# ML estimates for real and hypothetical materials

We ran ML-r²SCAN on LaH2 on a Si (100) substrate, with segregated Pd and found that its interface energy is -0.2 J/m².

We ran ML-r2SCAN+U+rVV10 on Mn(AsH3)2Br2 in C2/m, No. 12 and found that its mean electron effective mass is 0.9 m_e.

We ran ML-r2SCAN+U on BiMgCoO5 in P21/c, No. 14 and found that its mean electron effective mass is 0.6 m_e.

When amorphous Si16Ge28As6Te50 is calculated with an ML model of a learned potential, the density is 4.8 g/cm³.

When Hf4In2Ag3Pd3 in Amm2, No. 38 is calculated with ML-r²SCAN, the plasma frequency is 2.8 eV.

When the (010) surface of In7GeCAs7S32 in P1 is calculated with ML-r2SCAN+rVV10, the ionization energy is 6.0 eV.

When tetragonal AlGaAs2 (001) [zincblende (100)] on a NaGaS2 (10-14) [R-3m] substrate, fit 3 is calculated with ML-r2SCAN+rVV10 (remark: this method failed a lab check), the work of separation is 0.6 J/m².

We ran ML-HSE06 on K27Ca5Si32 in P1 and found that its estimated band gap is 1.0 eV.

When I2ZnUS4 in I-42m, No. 121 (temp. 300 K) is calculated with ML-r²SCAN, the isotopically pure lattice thermal conductivity is 1.1 W/(m K).

When Bi(N3)3 in R-3, No. 148 is calculated with ML-r2SCANh (remark: without LO-TO splitting), the highest zone-center phonon frequency is 2210 cm-1.

We ran ML-r²SCAN on a neutral Be vacancy in MgBeSe2 in Cm (Be-rich) and found that its formation energy is 4.0 eV.

When the (011) surface of AgTi7 in Immm is calculated with ML-r²SCAN, the surface energy is 2.0 J/m2.

When amorphous Hf0.67Zr0.29Si0.04O1.581N0.279 is calculated with ML-r²SCAN (remark: a learned potential made the glass), the static dielectric constant is 22.

We ran ML-r²SCAN on Y3Pd9Ga2 in C2/m, No. 12 and found that its plasma frequency is 3.4 eV.

We ran ML-r²SCAN on the crystalline Y–ZrO2 interface (remark: a learned potential made the glass) and found that its unrelaxed work of separation is 5.0 J/m².

When Ba2HfSe4 in Cmce, No. 64 is calculated with ML-r2SCAN+rVV10, the hole mass is 0.9 m_e.

When amorphous 29.9Al2O3-29.9TiO2-28.6SrO-11.7HfO2 (mol%) is calculated with ML-r2SCAN+rVV10 (remark: a learned potential made the glass), the formation energy is -3.4 eV/atom.

We ran ML-r²SCAN on a (1 1 1)-oriented surface of Cu2CdSiSe2S2 in C2, No. 5 and found that its ionization energy is 5.2 eV.

When MgAu4 in I4/m is calculated with ML-r²SCAN, the phonon-limited resistivity at 300 K is 5 μΩ cm.

When amorphous Si87In13 oxynitride with 32% N is calculated with ML-r2SCAN+rVV10 (remark: a learned potential made the glass), the density is 3.1 g/cm³.

We ran ML-HSE06 on ZrTi2Ta2WO14 in P21/m and found that its estimated band gap is 3.6 eV.

When BeAl2Te4 in P-42m (at 300 K) is calculated with ML-r2SCAN+rVV10, the isotopically pure lattice thermal conductivity is 12 W/(m K).

We ran ML-r²SCAN on a (10-10)-oriented surface of CaNiAg in P-6m2, No. 187 and found that its work function is 3.3 eV.

When a (0 1 0)-oriented surface of Ba2GdCl7 in P21/c, No. 14 (from the bulk band edges) is calculated with ML-HSE06, the ionization energy is 8.0 eV.

We ran ML-r2SCAN+rVV10 on the NbSe2–single-layer TiS3 interface and found that its unrelaxed work of separation is 0.3 J/m².

We ran ML-r2SCAN+rVV10 on Ba7Bi2Te4 in P1, No. 1 and found that its mean electron effective mass is 0.6 m_e.

When ScZr2N3 in I4/mmm, No. 139 is calculated with ML-r²SCAN, the estimated band gap is 0.0 eV.

When FeMo5Te in P4/mmm, No. 123 is calculated with ML-r²SCAN, the plasma frequency is 3.5 eV.

When P63/mmc Ta3AlC2(0001) on Pm-3m KZnF3(110) is calculated with ML-r2SCAN+rVV10 (remark: this method failed a lab check), the work of separation is 1.8 J/m².

We ran ML-r²SCAN on a (1 0 1)-oriented surface of NaYbAl2Se2S3 in Pnma, No. 62 and found that its work function is 5.5 eV.

When Li2Sr4(O2)5 in C2/m, No. 12 is calculated with ML-HSE06, the estimated band gap is 4.6 eV.

We ran ML-r²SCAN on V_Rh (q = 0) in Rh2SiAs in Pmc21, No. 26 (Rh-rich growth conditions) and found that its formation energy is 2.3 eV.